Values estimated by a neural network for materials that may not exist:

Q: What does ML-DFT-r2SCAN give for BiGa₂Nb₅ (I4/mcm)?
A: The longitudinal wave velocity is 5.57 km s⁻¹.

Q: What does ML-DFT-r2SCAN give for Na₂O₇Te₃ (P1̄) (at T = 300 K)?
A: The heat-capacity-weighted mean anharmonic linewidth relative to frequency (%) is 4.64.

Task: estimate the ML-r2SCAN+SOC result for C₂GaKO₄ (P2₁/c).
Answer: conduction-electron spin splitting 0.0 meV

Q: What does ML-DFT-r2SCAN give for Cu₄Pt (P4₂/m)?
A: The bulk modulus (K) is 182 GPa.